Rough figures, taken from calculations and perturbed at random

| crystal | space group | system | method | remark | result |
|---|---|---|---|---|---|
| monoclinic ZrO2 | P21/c | nearest-neighbour configuration of Nb at a site normally held by Zr and the Ge_Zr substitutional defect | approximate HSE06 | - | association energy for Ge_Zr(-2) + Nb_Zr(-1) → Ge_Zr–Nb_Zr(-3) -0.37 eV |
| CaF2 | Fm-3m | S migration by the interstitial mechanism, fluorite-type, charge +2 | approximate HSE06 | - | kinetic barrier to long-range diffusion (in all three dimensions) 0.99 eV |
| beta-Ga2O3 | C2/m | Mg on Ga's site next to S on O's site | approximate HSE06 | - | binding energy (positive if they attract) (between neutral defects) 0.65 eV |
| ZnO | P63mc | migration of interstitial manganese, wurtzite, charge +2, unpaired electrons: 5 | approximate HSE06 | - | rate-limiting migration barrier (in all three dimensions) 0.15 eV |
| cubic diamond (C) | - | Mg_C-H_i complex | approximate HSE06 | - | E(+1/0) − E_VBM 1.27 eV |
| HfO2 | Pca21 | Ti replacing a Hf atom beside a Sc atom occupying a Hf site | approximate HSE06 | the host may rearrange around Sc_Hf–Ti_Hf(+1); the host may rearrange around Sc_Hf–Ti_Hf(+2) | transition level above valence band (+2/+1) 0.23 eV |
| TiSi2 | - | vacancy-assisted Au on Ti sites (with V_Ti), C54 | approximate r2SCAN | - | migration enthalpy (along [0 1 1]) 4.42 eV |
| Si-I | - | complex of Zn on the Si site and Zn at a Si site | approximate HSE06 | - | energy of the 0/-1 transition above the valence band top 0.51 eV |
| InGaZnO4 | P2/m | zinc vacancy beside tungsten replacing an indium atom, an ordered alloy | approximate HSE06 | W_In(+3) may not be converged | binding energy for W_In(+3) + v_Zn(-2) → W_In–v_Zn(+1) 3.48 eV |
| SnO | P4/nmm | interstitially diffusing Zn with charge +2, tetragonal | approximate r2SCAN | - | hopping barrier for long-range diffusion (within the (0 0 1) plane) 0.77 eV |
| bixbyite In2O3 | - | C substituting for O beside a C atom occupying an O site | approximate HSE06 | a level of C_O–C_O may be missing | E_C − ε(+4/+2) 0.45 eV |
| Si2N2O | - | interstitial Ni atoms, q = +1, orthorhombic, unpaired electrons: 1 | approximate HSE06 | - | energy barrier for diffusion (excluding formation) (along [0 0 1]) 0.21 eV |
| ZrSiO4 | I41/amd | interstitial Ni with charge +2, zircon-type, unpaired electrons: 2 | approximate HSE06 | - | migration energy (along [0 0 1]) 0.68 eV |
| wurtzite GaN | - | single Ca atom replacing Ga and a single B atom replacing Ga side by side | approximate HSE06 | - | binding energy (positive if they attract) (B_Ga(0) + Ca_Ga(0) → B_Ga–Ca_Ga(0)) 0.87 eV |
| GeO2 | P42/mnm | Ru_i in charge state +2, rutile | approximate r2SCAN | - | hopping barrier for long-range diffusion (along [1 0 0]) 2.65 eV |
| 4H-SiC | P63mc | F replacing a C atom paired with interstitial O | approximate HSE06 | at or just beyond a band edge in HSE06 | energy of the 0/-1 transition above the valence band top 3.2 eV |
| α-quartz SiO2 | - | nearest-neighbor pair of a H interstitial and C substituting for O | approximate HSE06 | - | complex binding energy with E_F at mid-gap 3.18 eV |
| alpha-Al2O3 | - | nearest-neighbor pair of Zr in place of one Al atom and La in place of one Al atom | approximate HSE06 | - | pair binding energy at total charge -1 0.75 eV |
| cubic BN | - | nearest-neighbour pair of H at an interstitial site and the V_N defect | approximate HSE06 | v_N–H_i can rearrange into a lower defect; v_N can rearrange into a lower defect | binding energy of the 0 complex 4.49 eV |
| ZnS | F-43m | Ru migration by the interstitial mechanism, zinc-blende, charge +2 | approximate r2SCAN | If the spin changes on the way, to 2 unpaired electrons, the barrier in r2SCAN in the smaller cell could be as low as 1.80 eV; If the spin changes on the way, to 4 unpaired electrons, the barrier in r2SCAN could be as low as 1.71 eV; If the spin changes on the way, to 4 unpaired electrons, the barrier in HSE06 could be as low as 1.87 eV | diffusion barrier (in all three dimensions) 2.17 eV |
| HfSiO4 | I41/amd | Ti_Hf-V_O pair | approximate HSE06 | - | binding energy for Ti_Hf(-1) + v_O(0) → Ti_Hf–v_O(-1) 0.47 eV |
| cuprite Cu2O | - | substitutional Na on the Cu sublattice next to Zn on the Cu site | approximate HSE06 | - | Fermi-level-dependent binding energy at mid-gap 0.1 eV |
| germanium | - | complex of one N atom in place of a host Ge atom and C on the Ge sublattice at nearest-neighbour separation | approximate HSE06 | - | pair binding energy at total charge -3 0.61 eV |
| Sc2O3 | - | Zr interstitial in the +2 charge state, bixbyite | approximate r2SCAN | - | migration enthalpy (in all three dimensions) 1.45 eV |
| zinc-blende GaP | - | N on P's site next to Si on Ga's site | approximate HSE06 | - | transition level above valence band (+1/0) 1.85 eV |
| zinc-blende ZnSe | F-43m | In_Zn-Li_Zn complex | approximate HSE06 | - | equilibrium binding energy at mid-gap 0.65 eV |
| fcc Ni | - | Zr substituting Ni and migrating via a Ni vacancy | approximate r2SCAN | - | migration energy (in all three dimensions) 1.52 eV |
| 2H-MoS2 | P63/mmc | one Re atom in place of a host Mo atom paired with Se at a site normally held by S at nearest-neighbour distance | approximate HSE06 | the donor level of Re_Mo is probably too deep | binding energy (positive if they attract) (Fermi level at the valence band's top) 0.02 eV |
| Y2O3 | Ia-3 | Pt on interstitial sites [0], bixbyite | approximate r2SCAN | - | migration energy (in all three dimensions) 1.57 eV |
| rhombohedral LaAlO3 | - | interstitial C atoms in the +4 charge state | approximate r2SCAN | - | migration energy (within the (0 0 1) plane) 1.86 eV |
| hexagonal La2O3 | - | Hf on La's site next to Si on La's site | approximate HSE06 | the host may rearrange around Hf_La–Si_La(0) | transition level above valence band (+2/0) 4.62 eV |
| MgO | Fm-3m | Ga in place of one Mg atom next to a Ga atom occupying a Mg site | approximate HSE06 | - | charge-neutral pair binding energy 0.94 eV |